These calculated values have been blurred a little, so none is exact

compound & case & theory & remark & ε(+6/+4) above the valence band maximum [eV] \\
\hline
monoclinic ZrO2 & single C atom replacing O adjacent to substitutional Ti on the Zr site & approximate HSE06 & the host may rearrange around C_O–Ti_Zr(+6); C_O–Ti_Zr(+6) may not be converged & 2.2 \\